# Predictions of a model fitted to DFT for possibly hypothetical materials (not simulated directly)

ML-r2SCAN+rVV10 predicts that BaBi2S4 (Cmcm) has an elastic stiffness constant C44 of 19.0 GPa.

ML-r2SCAN+U predicts that orthorhombic Ni5GeO10La2 (Pmc21) has a spacing of the two lowest conduction bands in the spin channel of the CBM of 0.27 eV.

ML-r2SCAN+rVV10 with HSE06 band edges predicts that O_{Br} in trigonal Bi2Cs3Br9 (P-3m1) (remark: further charges may be stable) has a charge-state transition level (+/0) under the CBM of 2.44 eV.

ML-r2SCAN+rVV10 predicts that Sr3Al2O6 (R-3m) has an electron density-of-states effective mass of 0.45 m_0.

ML-r2SCAN predicts that tetragonal NiTi2LaCa (P4/mmm) has an average interband contribution to Im(ε) in the 800–2500 nm range of 35.4.

ML-r2SCAN shifted to the HSE06 gap+SOC gives tetragonal PbCaF4 (P4/mmm) a V_d of 41.9.

ML-r2SCAN shifted to the HSE06 gap gives orthorhombic Nb4LaKO12 (Pmc21) a threshold energy for direct absorption of 10 per micrometer of 4.56 eV.

ML-PBEsol gives orthorhombic MoScAs (Pnma) a max. atomic moment of 0.130 μB.